Estimates for ideal, clean interfaces

According to estimated r²SCAN+rVV10, Fm-3m K2Te(110) on Pnma SrZrO3(001) has an ideal work of separation (W_sep) of 0.7 J/m². According to estimated r²SCAN+rVV10, Pm-3m HfRu(110) on Fm-3m InTe(111) has an ideal work of separation (W_sep) of 2 J/m². According to estimated r²SCAN+rVV10, Cr5B3(001) deposited on Ni3Ge(100) has an ideal work of separation (W_sep) of 6.5 J/m². According to estimated r²SCAN+rVV10, HoTl(110) deposited on ScRh3(111) has an ideal work of separation (W_sep) of 3.3 J/m². At the estimated r²SCAN+rVV10 level, ScSi(010) deposited on MnAl(001) shows an ideal work of separation (W_sep) of 2.8 J/m². At the estimated r²SCAN+rVV10 level, Ir(100) deposited on BaPd(010) shows an ideal work of separation (W_sep) of 2.6 J/m². According to estimated r²SCAN+rVV10, ScSi(001) deposited on HfO2(010) [Pbca] (remark: this method failed a lab check: work of separation) has an ideal work of separation (W_sep) of 1.8 J/m². At the estimated r²SCAN+rVV10 level, SiS2(010) deposited on AlP(110) shows an ideal work of separation (W_sep) of 0.2 J/m². At the estimated r²SCAN+rVV10 level, PrNbO4(22-1) deposited on Ag3AsS4(010) shows an ideal work of separation (W_sep) of 0.7 J/m². At the estimated r²SCAN+rVV10 level, MgBr2(0001) deposited on BaI2(001) shows an ideal work of separation (W_sep) of 0.2 J/m². At the estimated r²SCAN+rVV10 level, TiSe2(0001) deposited on Ti2Se(010) shows an ideal work of separation (W_sep) of 1.7 J/m². According to estimated r²SCAN+rVV10, P42/mnm IrO2(100) on Fm-3m SrSe(100) (remark: this method failed a lab check: work of separation) has an ideal work of separation (W_sep) of 1 J/m². According to estimated r²SCAN+rVV10, Ta3Al2C(100) deposited on PtAl(110) has an ideal work of separation (W_sep) of 3.8 J/m². According to estimated r²SCAN+rVV10, Hf2Ge(112) deposited on TmTl(111) has an ideal work of separation (W_sep) of 2.9 J/m². According to estimated r²SCAN+rVV10, RhSi(100) deposited on PrN(100) (remark: this method failed a lab check: work of separation) has an ideal work of separation (W_sep) of 1.7 J/m². According to estimated r²SCAN+rVV10, Fd-3m ScNi2(100) on C2/m NbAs2(20-1) has an ideal work of separation (W_sep) of 3.1 J/m². According to estimated r²SCAN+rVV10, TaB(010) deposited on Al(111) has an ideal work of separation (W_sep) of 4 J/m². At the estimated r²SCAN+rVV10 level, YZn(110) deposited on Hf(10-11) shows an ideal work of separation (W_sep) of 2.8 J/m². At the estimated r²SCAN+rVV10 level, ThN(100) deposited on TbMg(100) shows an ideal work of separation (W_sep) of 2.7 J/m². At the estimated r²SCAN+rVV10 level, Ti3B4(001) deposited on Bi2O2Te(112) (remark: this method failed a lab check: work of separation) shows an ideal work of separation (W_sep) of 2.7 J/m². At the estimated r²SCAN+rVV10 level, NiSi2(111) deposited on BaBr2(100) (remark: this method failed a lab check: work of separation) shows an ideal work of separation (W_sep) of 0.4 J/m². At the estimated r²SCAN+rVV10 level, Al(100) deposited on Sn(110) shows an ideal work of separation (W_sep) of 1.4 J/m². At the estimated r²SCAN+rVV10 level, cubic NbN(100) deposited on InGaP2(001) [zincblende (100)] (remark: this method failed a lab check: work of separation) shows an ideal work of separation (W_sep) of 1 J/m². At the estimated r²SCAN+rVV10 level, Cu3Au(111) deposited on Cr3C(010) shows an ideal work of separation (W_sep) of 4.3 J/m².